Output of a DFT surrogate for materials that may not exist (not calculations).

Ba2CoGe2O7 (space group P-421m), (101) surface by ML-r2SCAN → ionization energy 3.9 eV
AuAsSe(010) surface (space group Pca21) by ML-r2SCAN+rVV10 → ionization energy 5.1 eV
NiSnO2 (space group P21/c), (011) surface by ML-r2SCAN → ionization energy 4.9 eV
K2CdGeSe4(001) surface (space group C2/c) by ML-r2SCAN+rVV10 → ionization energy 4.9 eV
K2La2Ru3O10(100) surface (space group C2/c) by ML-r2SCAN+U+rVV10 → ionization energy 2.4 eV
CaHg16Cd15O32(001) surface (space group C2/m) by ML-r2SCAN → ionization energy 5.2 eV
Mg4TeSe3(0001) surface (space group R3m) by ML-r2SCAN+rVV10 → ionization energy 5.8 eV
CaIn2O4(100) surface (space group Pnma) by ML-r2SCAN+rVV10 → ionization energy 4.8 eV
SrCdO2(10-11) surface (space group R-3m) by ML-r2SCAN+rVV10 → ionization energy 4.0 eV
Cs2InAsTe(110) surface (space group Pbcm) by ML-r2SCAN+rVV10 → ionization energy 2.8 eV
ZrWTeO8(001) surface (space group C2) by ML-r2SCAN → ionization energy 8.3 eV
Al2GeO5 (space group Cmc21), (100) surface by ML-r2SCAN → ionization energy 7.6 eV
Sr2NiTeO6 (space group I4/m), (101) surface by ML-r2SCAN → ionization energy 5.0 eV
Y2InGa3O9(11-20) surface (space group P63cm) by ML-r2SCAN → ionization energy 6.3 eV
HgScGaGeO6(40-1) surface (space group C2) by ML-r2SCAN → ionization energy 7.0 eV
SrCd2N2(10-11) surface (space group P-3m1) by ML-r2SCAN → ionization energy 3.3 eV
Cs2TeF7 (space group C2/c), (010) surface by ML-r2SCAN → ionization energy 5.9 eV
Ge2VO6(100) surface (space group P42/mnm) by ML-r2SCAN → ionization energy 6.5 eV
Sr2LaRuO6(101) surface (space group P21/c) by ML-r2SCAN → ionization energy 3.5 eV
LiBa2BiH4O2(101) surface (space group I4/mmm) by ML-r2SCAN → ionization energy 4.0 eV
SiSCl2(320) surface (space group Pna21) by ML-r2SCAN+rVV10 → ionization energy 7.3 eV
Mg2ZnO3(110) surface (space group I4/mmm) by ML-r2SCAN → ionization energy 4.9 eV
Sc7Sn2As9Se18S8(100) surface (space group Fmm2) by ML-r2SCAN+rVV10 → ionization energy 5.3 eV
Zn3HfTi2N6(10-10) surface (space group P31m) by ML-r2SCAN → ionization energy 4.9 eV
RaZrO3 (space group Pm-3m), (110) surface by ML-r2SCAN → ionization energy 6.0 eV
Na3(SH)S (space group P21/c), (011) surface by ML-r2SCAN+rVV10 → ionization energy 3.7 eV
BaMg3Zn3HgTe8 (space group P1), (01-1) surface by ML-r2SCAN+rVV10 → ionization energy 5.5 eV
LiBO2 (space group I-42d), (110) surface by ML-r2SCAN → ionization energy 6.9 eV
Ge5As3P2Cl5(0001) surface (space group R3m) by ML-r2SCAN+rVV10 → ionization energy 6.3 eV
Re2Se3S(001) surface (space group P-1) by ML-r2SCAN+rVV10 → ionization energy 5.4 eV
SrAcAgSe2S(101) surface (space group Pnma) by ML-r2SCAN → ionization energy 5.2 eV
SrCdB2O5 (space group C2/c), (110) surface by ML-r2SCAN → ionization energy 5.9 eV